A fitted model's guesses for real and hypothetical materials (not simulated directly).

According to ML-HSE, Mg on Cu's site in Cu2Hg3BeAl2Te8 in P-4 (remark: further charges may be stable) has a (+/0) defect level above the top of the valence band of 1.37 eV.

At the ML-r2SCAN with HSE06 band edges level, S vacancy in Bi2Mg4S9 in P-3c1 (remark: further charges may be stable) shows a (+/0) defect level above the top of the valence band of 0.79 eV.

According to ML-r2SCAN with HSE06 band edges, Br on O's site in Zr3GeO8 in I-42m (remark: further charges may be stable) has a (+/0) defect level above the top of the valence band of 4.94 eV.

At the ML-r2SCAN with HSE06 band edges level, the point defect S_N in YScN₂ in R3̄m (remark: further charges may be stable) shows a (+/0) defect level above the top of the valence band of 0.95 eV.

According to ML-HSE, the point defect Cuᵢ in CuIrO₂ in P6₃/mmc (remark: further charges may be stable) has a (+/0) defect level above the top of the valence band of 1.99 eV.

At the ML-r2SCAN+rVV10 with HSE06 band edges level, the point defect Cr_Ga in AgCd₂GaSe₄ in I4̄2m (remark: further charges may be stable) shows a (+/0) defect level above the top of the valence band of 0.54 eV.

According to ML-HSE, the point defect Ni_O in tellurium dioxide (TeO₂) in Pbcn (remark: further charges may be stable) has a (+/0) defect level above the top of the valence band of 1.85 eV.

At the ML-r2SCAN+rVV10 with HSE06 band edges level, the point defect Co_Sb in FeSbS in P2₁/c (remark: further charges may be stable) shows a (+/0) defect level above the top of the valence band of 0.50 eV.

According to ML-r2SCAN with HSE06 band edges, a vanadium-on-Zn substitution in Zn₄SeS₃ in R3m (remark: further charges may be stable) has a (+/0) defect level above the top of the valence band of 1.48 eV.

According to ML-HSE, the point defect H_O in barium zirconate (BaZrO₃) in I4/mcm (remark: further charges may be stable) has a (+/0) defect level above the top of the valence band of 4.62 eV.

At the ML-DD-RSH-CAM level, the point defect In_Pb in Ga₄PbO₇ in Pmn2₁ (remark: further charges may be stable) shows a (+/0) defect level above the top of the valence band of 2.97 eV.

According to ML-HSE, I on Te's site in RhGeTe3 in R-3 (remark: further charges may be stable) has a (+/0) defect level above the top of the valence band of 0.58 eV.